Estimated by a model fitted to DFT

1. Ba2SnO4(001)/wurtzite CuI(10-10) interface: surrogate r²SCAN+rVV10 W_sep 0.58 J/m2
2. Nb(110)/GaP(110) interface: surrogate r²SCAN+rVV10 (remark: this method failed a lab check: work of separation) W_sep 3 J/m2
3. TaN(10-10) [P-62m]/Ni3Se2(01-12) interface: surrogate r²SCAN+rVV10 W_sep 2.43 J/m2
4. Fm-3m PtSn2(111) on P63/m Si3N4(11-20): surrogate r²SCAN+rVV10 (remark: this method failed a lab check: work of separation) W_sep 1.57 J/m2
5. CuBr(110)/BaTe2(112) interface: surrogate r²SCAN+rVV10 W_sep 0.58 J/m2
6. F-43m CdS(110) on P63/mmc AgCoO2(10-10): surrogate r²SCAN+rVV10 W_sep 0.8 J/m2
7. PtSe2(0001)/Rb2O(111) interface: surrogate r²SCAN+rVV10 (remark: this method failed a lab check: work of separation) W_sep 0.48 J/m2
8. FeNi(101)/CoAsS(100) interface: surrogate r²SCAN+rVV10 (remark: this method failed a lab check: work of separation) W_sep 2.36 J/m2